Machine-learning estimates, not calculations

We ran ML-r2SCAN+rVV10 on the monoclinic Bi2O3(10-1)/monoclinic As2Te3(001) interface and found that its work of separation is 0.28 J/m².
When the cubic V(110)/orthorhombic WTe2(001) interface is calculated with ML-r2SCAN+rVV10, the work of separation is 1.83 J/m².
We ran ML-r2SCAN+rVV10 on P63/mmc V2GaC(0001) on P63/mmc MoTe2(0001) (remark: this method failed a lab check: work of separation) and found that its work of separation is 1.79 J/m².
We ran ML-r2SCAN+rVV10 on the cubic Nb3Sn(100)/cubic ZrB12(100) interface and found that its work of separation is 5.14 J/m².
We ran ML-r2SCAN+rVV10 on the cubic Cu(111)/hexagonal Co(10-11) interface and found that its work of separation is 4 J/m².
When the rhombohedral NaBiO3(0001)/trigonal BaMg2Sb2(0001) interface is calculated with ML-r2SCAN+rVV10, the work of separation is 1.37 J/m².
When a Rh(111)/Ni2Si(210) stack is calculated with ML-r2SCAN+rVV10 (remark: this method has passed no lab check, and failed one on pairs that react), the work of separation is 4.42 J/m².
When the tetragonal V3B2(100)/tetragonal HfSiO4(110) interface is calculated with ML-r2SCAN+rVV10 (remark: this method failed a lab check: work of separation), the work of separation is 1.79 J/m².
When the cubic Nb3Sn(111)/trigonal BaMg2As2(0001) interface is calculated with ML-r2SCAN+rVV10 (remark: this method failed a lab check: work of separation), the work of separation is 2.14 J/m².
We ran ML-r2SCAN+rVV10 on the cubic KCl(100)/tetragonal K2PtCl4(001) interface and found that its work of separation is 0.21 J/m².
When the monoclinic NbTe2(20-1)/cubic NiAl(110) interface is calculated with ML-r2SCAN+rVV10, the work of separation is 0.94 J/m².
When the trigonal Ti3O(0001)/trigonal GeO2(10-10) interface is calculated with ML-r2SCAN+rVV10 (remark: this method failed a lab check: work of separation), the work of separation is 4.62 J/m².